Ca$_6$GaSi$_4$B$_2$As$_{11}$ (Pca2$_1$) | ML-DFT (r2SCAN) | static dielectric constant 15.7